Values estimated by a neural network for known or invented materials:

- RuGa/GaN(000$\bar{1}$): ML-r²SCAN γ$_{int}$ 1.79 J m-2